# Surrogate-model predictions for real and hypothetical materials

ML-r²SCAN shifted to the HSE06 gap gives uranyl bromide [Pnma, No. 62] a refractive index at 589 nm of 2.34. ML-DFT-r2SCAN predicts that barium monoaluminate [Pc, No. 7] has an estimated band gap volume deformation potential of -5.05 eV. ML-DFT-r2SCAN predicts that Cs2Cd2O3 [C2/m, No. 12] has a gap to the next-higher conduction band of 2.69 eV. ML-DFT-r2SCAN gives V4Zn4Mo6Ir7W3 [P63mc, No. 186] an estimated electronic band gap E_g with SOC included of 0.00 eV. ML-r²SCAN+rVV10 shifted to the HSE06 gap gives Ba2InGaSe5 [Cmc21] a Δn(589 nm) of 0.149. ML-r²SCAN shifted to the HSE06 gap gives Na4Al3Ge3O12I sodalite a direct absorption edge (α = 10 μm⁻¹) of 5.87 eV. ML-DFT-r2SCAN gives the neutral point defect V_Co in Hf3OsCo8 [R3m, No. 160] a net moment change per monovacancy (ΔM_vac) of -1.383 μB. ML-DFT-r2SCAN predicts that Fe4Co3IrO12 [Im-3m] has a magnetization of 0.295 T. ML-DFT-HSE06 predicts that ZnCd2Te2S [P-1, No. 2] has an estimated smallest direct gap of 1.80 eV. ML-DFT-r2SCAN predicts that Ti4Ru5Ga [P4/mmm, No. 123] has a transverse speed of sound of 3.58 km s⁻¹. ML-r²SCAN+U and HSE06 gives K2Pt3V2O8(OH)2 [C2/m, No. 12] a frequency ω of the strongest infrared-active mode of 1680 1/cm. ML-DFT-r2SCAN gives BaAu4In2Ga [R-3m] a product of resistivity and mean free path of 17.5 ×10⁻¹⁶ Ω m².